# Learned estimates of DFT results for real and hypothetical materials (not calculations)

With ML-r2SCAN+rVV10 and r2SCAN, we obtain for HoLiTe2 (space group P-421m) a max. thickness-shear k² of 1.6 %.
Calculations on PdCu2S3 (space group Cc) with ML-r2SCAN yield a max. thickness-shear k² of 2.5 %.
Calculations on Bi4BeLi4Te6Se3 (space group P3m1) with ML-r2SCAN+rVV10 and r2SCAN yield a max. thickness-shear k² of 2.1 %.
With ML-r2SCAN, we obtain for Y4ZnCa3O10 (space group Pca21) a max. thickness-shear k² of 0.3 %.
With ML-r2SCAN+rVV10 and r2SCAN, we obtain for Ga2Ge2TeSe (space group R3m) a max. thickness-shear k² of 0.8 %.
Calculations on UMgSrBaO6 (space group F-43m) with ML-r2SCAN yield a max. thickness-shear k² of 1.9 %.
With ML-r2SCAN, we obtain for Sr2MgGe2O7 (space group P-421m) a max. thickness-shear k² of 0.4 %.
Calculations on SnCdNa2S4 (space group I-4) with ML-r2SCAN+rVV10 and r2SCAN yield a max. thickness-shear k² of 23.9 %.
With ML-r2SCAN, we obtain for Zn3HgSe3S (space group R3m) a max. thickness-shear k² of 1.0 %.
Calculations on InGeS (space group Cm) with ML-r2SCAN+rVV10 and r2SCAN yield a max. thickness-shear k² of 2.6 %.
Calculations on HfMgAg2S4 (space group I-4) with ML-r2SCAN yield a max. thickness-shear k² of 5.7 %.
With ML-r2SCAN, we obtain for HfHgAg2S4 (space group I-4) a max. thickness-shear k² of 8.6 %.